Machine-learning estimates, not calculations

[ML-estimated hybrid DFT (HSE06)] monoclinic hafnium oxide in No. 14, cobalt diffusing interstitially, triply positive: migration barrier = 3.74 eV
[surrogate hybrid DFT (HSE06)] 3C-silicon carbide in No. 216, phosphorus-sulfur pair (P_Si–S_C): binding energy of the complex (energy released on pairing) for P_Si^1+ + S_C^2+ + 2 e⁻ → (P_Si-S_C)^1+ = -0.18 eV